Formula	Symmetry	Case	Method	Lattice thermal conductivity in 100 nm grains [W/(m K)]
Ca2SnO4	Pbam	at 300 K	ML-r2SCAN	7.8
monoclinic Gd2GeO5	C2/c	at a temperature of 300 K	ML-r2SCAN	1.87
orthorhombic FeNaKTe2	Cccm	at a temperature of 300 K	ML-r²SCAN+U	0.69
orthorhombic ZnGd2BaO5	Pnma	at a temperature of 300 K	ML-r2SCAN	2.09
BaY2O4	Pnma	at 300 K	ML-r²SCAN+rVV10	3.92
monoclinic Sr3K2Si3O10	C2/c	at a temperature of 300 K	ML-r2SCAN	1.43
Ga2TaNO8	Cmmm	at 300 K	ML-r2SCAN	6.1
rhombohedral Bi4Al3Te3Se6	R3	at a temperature of 300 K	ML-r²SCAN+rVV10	0.73
ZnGa2Te3S	P1	at 300 K	ML-r²SCAN+rVV10	3.29
AgInSO	I212121	at 300 K	ML-r²SCAN+rVV10	0.74
tetragonal LaKTe4	P4/nbm	at a temperature of 300 K	ML-r²SCAN+rVV10	0.98
Ba2GdTaO6	I4/m	at 300 K	ML-r2SCAN	1.65
monoclinic CuZr2O10P2	P21/c	at a temperature of 300 K	ML-r2SCAN	2.27
Gd2ScSbO7	Cmme	at 300 K	ML-r2SCAN	2.03
AcMo3(BO3)4	I41/acd	at 300 K	ML-r²SCAN+U	2.55
monoclinic Ti3Al4O12	Pc	at a temperature of 300 K	ML-r2SCAN	4.4
hexagonal VAgN2	P63/mmc	at a temperature of 300 K	ML-r2SCAN	14.3
Tl2PtCl4	P4/mmm	at 300 K	ML-r²SCAN+rVV10	0.51
triclinic CuNa2Se2O8	P-1	at a temperature of 300 K	ML-r2SCAN	1.33
B3FeO6	Cmc21	at 300 K	ML-r²SCAN+U	9.5
La3CoScSe7	P63	at 300 K	ML-r2SCAN	0.78
tetragonal Pt2ZnBa2Se7	P-421m	at a temperature of 300 K	ML-r2SCAN	1.08
orthorhombic AgSbHfS4	Imma	at a temperature of 300 K	ML-r2SCAN	1.02
orthorhombic In2Y4Ca2BaSe12	Cmcm	at a temperature of 300 K	ML-r²SCAN+rVV10	0.77
Ra5MgTe3Se3	P21	at 300 K	ML-r²SCAN+rVV10	0.85
cubic Ca4As2Te	Fd-3m	at a temperature of 300 K	ML-r²SCAN+rVV10	2.06
tetragonal tungsten oxytetrabromide	I4	at a temperature of 300 K	ML-r²SCAN+rVV10	2.05
Ca2InSbO6	Fm-3m	at 300 K	ML-r2SCAN	2.74
monoclinic Zn2CuH8	C2/m	at a temperature of 300 K	ML-r2SCAN	2.09
orthorhombic Li2KBS3	Pnma	at a temperature of 300 K	ML-r2SCAN	0.66
chalcopyrite-type BeSiP2	-	at a temperature of 300 K	ML-r2SCAN	31.2
PS2F	Cc	at 300 K	ML-r2SCAN	1.41